These calculated values have been blurred a little, so none is exact

α-Al2O3 (R-3c), Cl on O's site next to La on Al's site by approximate HSE06 (remark: Cl_O–La_Al(-1) has rearranged away from the named sites; the host may rearrange around Cl_O–La_Al(-1); the host may rearrange around Cl_O(-1)) -> binding energy associated with Cl_O(-1) + La_Al(0) → Cl_O–La_Al(-1) 0.6 eV